Machine-learning estimates for known or invented materials (not simulated directly).

* monolayer SnSe in contact with VS2: ML-r²SCAN+rVV10 unrelaxed work of separation 0.4 J/m²